{"compound": "Ru5Si3 (110) [Pbam]/LaYO3 (100) [Pnma] Schottky contact", "method": "ML-r²SCAN+rVV10 with HSE06 band edges", "remark": "this method failed a lab check", "n-type barrier height [eV]": 2.89}
{"compound": "orthorhombic In4S3", "space_group": "Cmc21, No. 36", "method": "ML-DFT-r2SCAN", "remark": "without LO-TO splitting", "highest optical phonon frequency at Γ [cm^-1]": 279}